Machine-learning estimates for possibly hypothetical materials

## Ca12Lu18BeO40 (calcium lutetium beryllium oxide) (P21/c, #14)
ML-r²SCAN results
static dielectric constant: 15.9

## Ca4AlSiP5 (P21/m), temperature: 300
ML-r²SCAN results
mean lattice thermal conductivity with one isotope of each element at 300 K by the Boltzmann equation in r2SCAN: 2.76 W/(m K)

## ZnBeTe2 (Cm)
ML-r²SCAN and r²SCAN+rVV10 results
static dielectric constant: 9.3

## TaIO5(11-1) slab (Pm, #6), from the bulk band edges
ML-HSE06 results
ionization potential: 8.50 eV

## barium chlorapatite (Ba5(PO4)3Cl)
ML-r²SCAN results
electronic permittivity by r2SCAN: 2.90

## Sr4Mg6F19 (I23)
ML-r²SCAN results
remark: without LO-TO splitting
highest zone-center phonon frequency: 505 cm⁻¹

## BaGd2Se6 (barium gadolinium selenide) (Immm, #71), (015) face
ML-r²SCAN results
surface energy: 0.42 J/m²

## glassy Ge0.05Si0.76B0.19
ML-r²SCAN results
remark: a learned potential made the glass
formation energy: 0.26 eV/atom

## InGaAs2–a-Ba0.9Ti0.1O1.1 interface
ML-r²SCAN with hybrid band edges results
remark: a learned potential made the glass; this method failed a lab check
electron barrier: 1.95 eV

## glassy Al0.49Si0.39Ti0.08Ba0.04O1.715
ML-r²SCAN+rVV10 results
remark: a learned potential made the glass
density: 2.89 g/cm³

## Co2HgO2I2 (C2/m, #12)
ML-HSEsol results
electronic permittivity: 5.12

## Mg3Rh2In3 intermetallic (Immm, #71)
ML-r²SCAN results
formation energy: -0.36 eV per atom

## amorphous TaCaHfBOx (Ta:Ca:Hf:B = 52:17:18:13)
ML-r²SCAN+rVV10 results
remark: a learned potential made the glass
density: 6.87 g/cm³

## amorphous In50Ga19Hf18W13 oxide
ML-r²SCAN results
remark: a learned potential made the glass
static dielectric constant: 16.0

## Si0.1875Ge0.8125/ZnSe interface, (110) orientation, at the in-plane lattice constant of Ge
ML-HSE06 + spin-orbit coupling results
remark: this method failed a lab check
electron barrier from the first layer into the second: 0.03 eV

## KNbO3/SrHf0.5Sn0.5O3 interface, (001) orientation, at the in-plane lattice constant of BaSnO3
an ML model of a dielectric-dependent hybrid + spin-orbit coupling results
remark: this method failed a lab check
electron barrier from the first layer into the second: 3.15 eV